Estimates, from a fitted model

For each compound: ML-estimated high-frequency dielectric constant; ML-estimated volume modulus [GPa]; ML-estimated shear modulus G [GPa]
YTeO3 4.1, 90, 41
monoclinic Zn2HgO3 [Cc, #9] 4.8, 110, 28
Sc1.86Sn0.14O3 4.0, 180, 80
Fe12Zn2Ba2O22 4.9, 150, 53
Bi0.39Y0.61VO4 4.7, 120, 43
Ge2Sb2S4Se 11, 32, 18
Li3Rb2I3Br2 3.0, 15, 8.0
Li1.96Na0.04O 2.7, 78, 65